compound & theory & energy per unit interface area [J/m2] \\
\hline
ScNi2Ga on diamond(110) & ML-r2SCAN & 3.49 \\
RuGa/BAs(110) Schottky contact & ML-r2SCAN & 1.12 \\
Mo3Si on AlGaN2(0001) & ML-r2SCAN & 1.84 \\
ZrC on O-terminated diamond(111) & ML-r2SCAN & -4.89 \\
RhO$_2$/ZnO(10-10) Schottky contact & ML-r2SCAN & 1.48 \\
Y3Au2 on Ge(001) & ML-r2SCAN & -1.10 \\
ScCu2Ga on BeTe(110) & ML-r2SCAN & -0.08 \\
VNi$_2$Ga/AlGaAs$_2$(110) Schottky contact & ML-r2SCAN & 0.82 \\
La$_2$Ni$_3$/β-Ga$_2$O$_3$(-201) Schottky contact & ML-r2SCAN & -4.05 \\
NiAs$_2$/GaP(001) Schottky contact & ML-r2SCAN & 1.01 \\
Hf/BeTe(110) Schottky contact & ML-r2SCAN & 0.28 \\
Rh2Si on 3C-SiC(001) & ML-r2SCAN & 1.39 \\
Eu/6H-SiC(000-1) Schottky contact & ML-r2SCAN & 1.04 \\
CaSi$_2$/3C-SiC(110) Schottky contact & ML-r2SCAN & 1.82 \\
TiC/Ge(110) Schottky contact & ML-r2SCAN & 0.69 \\
HfSn/Si(001) Schottky contact & ML-r2SCAN & 0.52 \\